# Surrogate-model predictions for real and hypothetical materials (not simulated directly)

Calculations on In0.4375Al0.3125Ga0.25P/InGaAs (50% In) on a (110) GaAs substrate with ML-HSE06 + spin-orbit coupling (remark: this method failed a lab check) yield a hole barrier from the first layer into the second layer of -0.9 eV.